Formula	Theory	Specific interfacial energy [J/m^2]
ZrNi3 on Si(001)	ML-r2SCAN meta-GGA	0.16